ML estimates for possibly hypothetical materials (not first-principles results):

Calculations on monoclinic CsNaMn6H14 (space group C2/m, #12) with ML-r²SCAN+rVV10 yield a hole effective mass of 7.1 m0.